Note: every value here is a machine-learned estimate of the named method's result; none was calculated or measured. Some random noise has been added.

This section concerns the ZrGe/SiGe(001) interface with the Zn_Si substitutional defect (remark: an idealized interface), whose dopant segregation energy (positive if the dopant prefers the semiconductor interior to every interface site) in ML-predicted r2SCAN is -0.83 eV.
The ML-predicted r2SCAN number for the bulk-to-interface segregation energy of the amorphous Sc0.8Y0.2O1.5/Si(001) heterointerface hosting one Ag atom in an interstitial position (remark: an idealized interface; a learned potential made the glass) is -1.17 eV.
The predicted interface segregation energy for Ir2Si (Co2Si type) on SiGe(001) with one Li atom in an interstitial position at the interface (remark: an idealized interface), using ML-predicted r2SCAN, is -0.26 eV.
In the case of C substituting for Si at the junction of Re and Si(111) (remark: an idealized interface), the segregation energy (final minus initial energy as the dopant leaves the semiconductor interior for the best interface site) from ML-predicted r2SCAN is -0.9 eV.
For the interfacial dopant segregation energy for an extra Mn atom between lattice sites at the interface of amorphous Y2Zr2O7 on Si3Ge(001) (remark: an idealized interface; a learned potential made the glass), the ML-predicted r2SCAN value is 0.12 eV.
For interstitial Au in the interfacial region of amorphous Y0.8Al0.2O1.5/Si(001) (remark: an idealized interface; a learned potential made the glass), the interface segregation energy at the ML-predicted r2SCAN level of theory is -2.18 eV.
Note that the ML-predicted r2SCAN energy of segregation (dopant at the optimal interface site minus dopant in the semiconductor) for Be on the Si sublattice at an interface site in the amorphous ErLaO3/Si(001) stack (remark: an idealized interface; a learned potential made the glass) is -0.4 eV.
ML-predicted r2SCAN predicts the interfacial segregation energy for an extra C atom between lattice sites at the junction of ScCo and SiGe(001) (remark: an idealized interface) to be -2.7 eV.
The value we adopt for the ML-predicted r2SCAN segregation energy (energy change on moving the dopant from inside the semiconductor to its most stable interface site) of Ga on the Si sublattice at the LaB6/Si(001) interface (remark: an idealized interface) is -1.55 eV.
The interfacial dopant segregation energy obtained with ML-predicted r2SCAN for one Al atom in place of a host Si atom at the buried interface of TiPt3-covered Si(111) (remark: an idealized interface) is -1.5 eV.
ML-predicted r2SCAN interfacial dopant segregation energy for the Hf interstitial at the plane of contact between LaIr2 (relaxed from COD 2310884) and Si(110) (remark: an idealized interface): -2.6 eV.
Using ML-predicted r2SCAN, we find that the segregation energy (dopant energy at the best interface site minus that inside the semiconductor) for substitutional Te on the Si site sitting between the amorphous In0.9P0.1O1.6 film and the Si(001) surface (remark: an idealized interface; a learned potential made the glass) is -1.8 eV.
For reference, the ML-predicted r2SCAN interfacial segregation energy (energy at the preferred interface site, taking the semiconductor interior as zero) for a single Mn interstitial where ZrNi2Ga meets Ge(110) (remark: an idealized interface) is -2.7 eV.
The ML-predicted r2SCAN value of the solute segregation energy (energy with the dopant at its preferred interface site less that with it in the semiconductor) for a substitutional S atom where NiGa (CsCl type) meets SiGe(001) (remark: an idealized interface) is about -1.7 eV.
Evaluating the dopant segregation energy (best interface site relative to the semiconductor interior, negative if the interface is preferred) for Se at a site normally held by Si at the interface of Ca5Ge3 on SiGe(110) (remark: an idealized interface) with ML-predicted r2SCAN gives -1.9 eV.
We consider interstitial S at the junction of amorphous Al2Ti2O7 and Si(001) (remark: an idealized interface; a learned potential made the glass), for which the ML-predicted r2SCAN minimum segregation energy (interface minus semiconductor interior, at the most favourable site) is -2.98 eV.
